Estimates, from a fitted model

Table. ML-estimated formation enthalpy per atom [eV/atom].
Cs4SiRu2O8 is -1.89
K6CsFe2SnCl15 is -1.82
Y5As3 is -1.38
CuH5Y is -0.29
Zr0.8Y0.2O1.909 is -3.81
Tl2OI3 is -0.59
ZrGe3 is -0.53
In5AgO8 is -1.70
SnAu3 [Pmmn] is -0.10
Li2SeS4 is -0.64
Na3Mg is 0.05
CeSn is -0.82
Co4.7Mo8.3 is -0.02
TaH5 is 0.09
W8O is -0.17
K3BH6 is -0.36